{"formula": "InScSr₂S₅", "sg": "Cmc2₁", "xc": "ML-DFT-r2SCAN", "compression modulus [GPa]": 48.1}
{"formula": "Be2Mn2In3Rh5Se16", "sg": "F222", "case": "(111) surface", "xc": "ML-DFT-r2SCAN", "surface energy γ [J/m²]": 0.66}
{"formula": "Zr4CaN5", "sg": "Immm", "case": "(010) surface", "xc": "ML-RPBE", "ΔE_O (RPBE) [eV]": -0.76}
{"formula": "Rb2ThF6", "sg": "P321", "case": "(10-11) surface, from the bulk band edges", "xc": "ML-DFT-HSE06", "ionisation energy [eV]": 9.72}
{"formula": "ZnGeN₂(100) grown on SrF₂(111)", "xc": "ML-r2SCAN+rVV10 with HSE06 band edges", "valence band offset (ZnGeN₂ relative to SrF₂) [eV]": 4.03}
{"formula": "SnIn₂MgAs₄", "sg": "I4̄2m", "case": "Ti at the Mg position", "xc": "an ML model of the study of a defect (r2SCAN+rVV10, against HSE06's band edges)", "remark": "further charges may be stable", "defect formation energy at mid-gap under the most favorable growth conditions [eV]": 1.17}
{"formula": "RbInGeCl6", "sg": "Pc", "case": "Sr on Rb's site", "xc": "an ML model of the study of a defect (r2SCAN, against HSE06's band edges)", "remark": "further charges may be stable", "defect formation energy at mid-gap under the most favorable growth conditions [eV]": 0.51}
{"formula": "Ag2CdSiSe2S2", "sg": "C2", "case": "In on Cd's site", "xc": "ML-r2SCAN with HSE06 band edges", "remark": "further charges may be stable", "(-/0) CTL above the VBM [eV]": 1.60}